These calculated values have been blurred a little, so none is exact

{"compound": "zircon, ZrSiO4", "system": "interstitially diffusing F with charge +1", "method": "approximate r2SCAN", "remark": "At the highest saddle the closed shell isn't the lowest electronic state", "migration barrier (along [0 1 0]) [eV]": 2.08}